Estimated by a model fitted to DFT

Q: What does ML-r2SCAN+rVV10 give for MoP2(010) on a cubic GaN(100) substrate (remark: this method failed a lab check: work of separation)?
A: The work of separation W_sep is 2.66 J m⁻².

Task: estimate the ML-r2SCAN+rVV10 result for AgAlO2(10-10) on a CoO(100) substrate.
Answer: work of separation W_sep 1.1 J m⁻²